Approximate values: calculated results with some random noise added.

If approximate r²SCAN is used for He diffusing interstitially in zircon-type HfO<sub>4</sub>Si (q = 0), the resulting upper limit of the migration energy for three-dimensional diffusion is about 0.49 eV.
In the case of vacancy-mediated S diffusion on the As sublattice in ordered zinc-blende As<sub>2</sub>GaIn (q = +2) (remark: The search reached its limit of time before it had tried every likely hop, so a lower path is likelier than usual; The guest and the vacancy have formal charges of one sign, so they may repel, and be kept together only by the definition), the upper-bound estimate of the (0 0 1) in-plane migration energy barrier from approximate r²SCAN is about 2.47 eV.
When Ti diffusing interstitially in wurtzite OZn (q = +4) (remark: In r2SCAN a form with the displaced host atom further from the guest, or the host further rearranged, lies up to 0.5 eV below the lowest compact form) is treated with approximate r²SCAN, the upper limit of the migration energy for three-dimensional diffusion is about 1.7 eV.
Estimated upper limit of the migration energy for three-dimensional diffusion for P diffusing interstitially in rutile O<sub>2</sub>Sn (q = +5) (remark: r2SCAN's barrier changed by +0.60 eV from the smaller supercell to the larger, so it may not be converged in the cell's size) (approximate r²SCAN): about 3.1 eV.
We report the approximate r²SCAN upper limit of the migration energy for three-dimensional diffusion for W migration by the interstitial mechanism in GeO2 (P3121, α-quartz, charge +2) (remark: r2SCAN's barrier changed by +0.51 eV from the smaller supercell to the larger, so it may not be converged in the cell's size; In r2SCAN a form with the displaced host atom further from the guest, or the host further rearranged, lies up to 0.1 eV below the lowest compact form) as about 1.92 eV.
The approximate r²SCAN prediction for the upper limit of the migration energy for three-dimensional diffusion of Ni diffusing interstitially in rutile GeO<sub>2</sub> (q = +2, unpaired electrons: 2) (remark: By the program's test, r2SCAN's top is a crossing of two electronic states, and not a smooth saddle) is about 3.02 eV.
Next is F migration by the vacancy mechanism in HfO2 (Pca21, polar orthorhombic, on O's site, paired with a vacancy of O, charge +1) (remark: At the highest saddle the closed shell isn't the lowest electronic state; If the spin changes on the way, to 2 unpaired electrons, the barrier in r2SCAN could be as low as 2.42 eV; If the spin changes on the way, to 2 unpaired electrons, the barrier in HSE06 could be as low as 2.57 eV; In r2SCAN, in the smaller cell, this record's own spin lies at only 1.73 eV at the highest saddle of the path with 2 unpaired electrons), where approximate r²SCAN puts the upper-bound estimate of the (0 1 0) in-plane migration energy barrier at about 2.92 eV.
Applied to He diffusing interstitially in rutile O<sub>2</sub>Sn (q = 0), approximate r²SCAN gives the upper limit of the migration energy for three-dimensional diffusion as about 1.64 eV.
Note that the approximate r²SCAN upper limit of the migration energy for three-dimensional diffusion for N migration by the interstitial mechanism in Si (Fd-3m, diamond-cubic, charge +1) (remark: The lowest form's or the saddle's largest moves, in the smaller cell and then in HSE06, add up to over 0.8 Å, so HSE06's value is less sure) is 1.38 eV.
Approximate r²SCAN | B diffusing interstitially in monoclinic HfO<sub>2</sub> (q = +3) | upper-bound estimate of the (1 0 0) in-plane migration energy barrier | 1.10 eV
As for vacancy-mediated S diffusion on the O sublattice in β-Ga<sub>2</sub>O<sub>3</sub> (q = 0), the upper limit of the migration energy for three-dimensional diffusion with approximate r²SCAN comes out at 4.1 eV.
Using approximate r²SCAN, we find that the upper limit of the migration energy for three-dimensional diffusion for Li migration by the interstitial mechanism in HfO2 (Pca21, polar orthorhombic, charge +1) is 3.1 eV.
The predicted upper limit of the migration energy for three-dimensional diffusion for Al migration by the interstitial mechanism in ZrSiO4 (I41/amd, zircon-type, charge +3), using approximate r²SCAN, is 2.32 eV.
With exchange and correlation described by approximate r²SCAN, the upper limit of the migration energy for three-dimensional diffusion for vacancy-mediated Al diffusion on the Hf sublattice in polar orthorhombic HfO<sub>2</sub> (q = -5) (remark: The guest and the vacancy have formal charges of one sign, so they may repel, and be kept together only by the definition) is 3.15 eV.
Estimated upper-bound estimate of the (0 0 1) in-plane migration energy barrier for Zr migration by the vacancy mechanism in Ga2O3 (C2/m, β-phase, on Ga's site, paired with a vacancy of Ga, charge -2) (remark: r2SCAN's barrier changed by -0.36 eV from the smaller supercell to the larger, so it may not be converged in the cell's size) (approximate r²SCAN): about 2.86 eV.
The approximate r²SCAN value of the upper limit of the migration energy for three-dimensional diffusion for Li diffusing interstitially in α-quartz GeO<sub>2</sub> (q = +1) is 0.9 eV.
With exchange and correlation described by approximate r²SCAN, the upper-bound estimate of the (0 1 0) in-plane migration energy barrier for vacancy-mediated N diffusion on the O sublattice in polar orthorhombic HfO<sub>2</sub> (q = +1) is 1.6 eV.
